{"formula": "CrGe₂", "sg": "#180", "xc": "ML-DFT (r2SCAN)", "average linear thermal expansion coefficient at 300 K [10⁻⁶/K]": 17.5}
{"formula": "Mg₄GeSi", "sg": "#166", "xc": "ML-r²SCAN, quasi-harmonic to first order", "r2SCAN-calculated average linear thermal expansivity at T = 300 K [10⁻⁶/K]": 14.5}
{"formula": "Sr₃YFeN₄", "sg": "#2", "xc": "ML-DFT (r2SCAN)", "average linear thermal expansion coefficient at 300 K [10⁻⁶/K]": 10.1}
{"formula": "U₆Mn", "sg": "#140", "xc": "ML-r²SCAN+rVV10, quasi-harmonic to first order", "r2SCAN-calculated average linear thermal expansivity at T = 300 K [10⁻⁶/K]": 9.1}
{"formula": "KNb₃O₈", "sg": "#14", "xc": "ML-r²SCAN, quasi-harmonic to first order", "r2SCAN-calculated average linear thermal expansivity at T = 300 K [10⁻⁶/K]": 9.1}
{"formula": "Gd₂MgSe₄ spinel", "xc": "ML-r²SCAN+rVV10, quasi-harmonic to first order", "r2SCAN-calculated average linear thermal expansivity at T = 300 K [10⁻⁶/K]": 7.2}
{"formula": "Be₂B₂O₅", "sg": "#2", "xc": "ML-r²SCAN, quasi-harmonic to first order", "r2SCAN-calculated average linear thermal expansivity at T = 300 K [10⁻⁶/K]": 4.2}
{"formula": "LiHgPO₄", "sg": "#2", "xc": "ML-r²SCAN, quasi-harmonic to first order", "r2SCAN-calculated average linear thermal expansivity at T = 300 K [10⁻⁶/K]": 13.8}
{"formula": "NaCa₃N₄", "sg": "#166", "xc": "ML-r²SCAN, quasi-harmonic to first order", "r2SCAN-calculated average linear thermal expansivity at T = 300 K [10⁻⁶/K]": 18.2}
{"formula": "Ta₂WN₃", "sg": "#189", "xc": "ML-DFT (r2SCAN)", "average linear thermal expansion coefficient at 300 K [10⁻⁶/K]": 4.7}
{"formula": "YNi₅Be₂", "sg": "#71", "xc": "ML-r²SCAN, quasi-harmonic to first order", "r2SCAN-calculated average linear thermal expansivity at T = 300 K [10⁻⁶/K]": 10.7}
{"formula": "Ta₆GeW₃C₄", "sg": "#156", "xc": "ML-DFT (r2SCAN)", "average linear thermal expansion coefficient at 300 K [10⁻⁶/K]": 5.7}
{"formula": "ZnAlAsS", "sg": "I212121", "xc": "ML-DFT (r2SCAN)", "average linear thermal expansion coefficient at 300 K [10⁻⁶/K]": 6.8}
{"formula": "Ti2GeCo3", "sg": "Pmma", "xc": "ML-r²SCAN, quasi-harmonic to first order", "r2SCAN-calculated average linear thermal expansivity at T = 300 K [10⁻⁶/K]": 9.2}
{"formula": "YMnN", "sg": "#47", "xc": "ML-r²SCAN, quasi-harmonic to first order", "r2SCAN-calculated average linear thermal expansivity at T = 300 K [10⁻⁶/K]": 8.6}
{"formula": "TiTaPdSb", "sg": "#164", "xc": "ML-r²SCAN, quasi-harmonic to first order", "r2SCAN-calculated average linear thermal expansivity at T = 300 K [10⁻⁶/K]": 9.6}
{"formula": "Cu6Sn5", "sg": "C2/c", "xc": "ML-DFT (r2SCAN)", "average linear thermal expansion coefficient at 300 K [10⁻⁶/K]": 17.6}
{"formula": "MgTaIrZn", "sg": "#216", "xc": "ML-r²SCAN, quasi-harmonic to first order", "r2SCAN-calculated average linear thermal expansivity at T = 300 K [10⁻⁶/K]": 8.9}
{"formula": "V5P3", "sg": "I4/mcm", "xc": "ML-DFT (r2SCAN)", "average linear thermal expansion coefficient at 300 K [10⁻⁶/K]": 8.5}
{"formula": "Ti₃MnV₂Rh₁₈", "sg": "#26", "xc": "ML-r²SCAN, quasi-harmonic to first order", "r2SCAN-calculated average linear thermal expansivity at T = 300 K [10⁻⁶/K]": 8.7}
{"formula": "Y₂Bi₂Te", "sg": "#187", "xc": "ML-DFT (r2SCAN)", "average linear thermal expansion coefficient at 300 K [10⁻⁶/K]": 13.2}
{"formula": "Ca₂NiV₂O₉", "sg": "#11", "xc": "ML-r²SCAN, quasi-harmonic to first order", "r2SCAN-calculated average linear thermal expansivity at T = 300 K [10⁻⁶/K]": 8.9}
{"formula": "Zn₂CdGeS₄", "sg": "#31", "xc": "ML-DFT (r2SCAN)", "average linear thermal expansion coefficient at 300 K [10⁻⁶/K]": 8.3}
{"formula": "Co₃NiTePt₅", "sg": "#12", "xc": "ML-r²SCAN, quasi-harmonic to first order", "r2SCAN-calculated average linear thermal expansivity at T = 300 K [10⁻⁶/K]": 12.4}